In place of calculations or measurements, all entries below give a machine-learned model's estimate of what the named method would yield. Some random noise has been added.

Applied to an extra H atom between lattice sites at the NiZn/Si(001) interface (remark: an idealized interface), ML-r2SCAN gives the dopant segregation energy (best interface site relative to the semiconductor interior, negative if the interface is preferred) as about -1.21 eV.
ML-HSE06 puts the association energy (energy released on pairing, with all species neutral) for Se substituting for O with Te at a site normally held by O as its nearest neighbour in Y2O3 at about 0.3 eV.
What does ML-r2SCAN give for the work of separation after relaxation of the Pb(111)-on-RuB2(110) (ruthenium diboride structure) interface carrying 0.90 ML of N (remark: not checked against measurements)? 1.0 J/m².
For the binding energy (separated minus paired, all defects neutral) of the nearest-neighbour pair of B at an interstitial site and one Sb atom in place of a host N atom in BN (P63/mmc), ML-HSE06 yields about 3.4 eV.
We consider a defect pair in LaAlO3 (R-3c) with Au at a site normally held by Al next to substitutional Ta on the Al site, for which the ML-HSE06 binding energy (cost of moving the two defects far apart, all species neutral) is 4.9 eV.
Question: For substitutional Zn on the Si site at the junction of Rh and SiGe(001) (remark: an idealized interface), what is the dopant segregation energy in ML-r2SCAN? Answer: -0.9 eV.
What does ML-HSE06 give for the binding energy (energy released when two neutral defects form a neutral pair) of a single Sr atom replacing Ge next to the C interstitial in germanium? 2.1 eV.
For a system consisting of Sn(100) on Mo-ended CuAl2-type Mo2B(001) with an amount of N equivalent to 0.30 ML where the two meet (remark: this method has passed no lab check, and failed one on pairs that react), the ML-r2SCAN+rVV10 relaxed work of separation (cost per unit area of detaching the film, with the impurity on the more favourable face) is 2.1 J/m2.
The neutral-pair binding energy that ML-HSE06 assigns to Bi at a site normally held by Mo next to a vacancy on the Mo sublattice in monolayer MoTe2 is 1.0 eV.
With exchange and correlation described by ML-r2SCAN, the segregation energy per dopant atom for interstitial F placed at the TiNi2Ga (relaxed from COD 1522461)-on-Si(001) interface (remark: an idealized interface) is -1.65 eV.
Result for a single Cd atom replacing Si with the Ag_Si substitutional defect as its nearest neighbour in SiGe, ordered as zinc blende (the real alloy is random), ML-HSE06 level, binding energy (energy released when two neutral defects form a neutral pair): 0.2 eV.
